- NaCu3Te2 (R-3m): ML-r2SCAN+rVV10 average linear thermal expansion coefficient at room temperature 27.7 10⁻⁶/K
- MgCCdS4 (Imma), T = 300 K: ML-DFT-r2SCAN isotope-pure lattice thermal conductivity (LTC) 2.50 W/m·K
- CsPO3 (P-421c): ML-r2SCAN, averaged at 300 K, over all directions mean hole effective mass mh* 14.4 mₑ
- La2RuGa2 (C2/m): ML-DFT-r2SCAN predicted bandgap energy 0.00 eV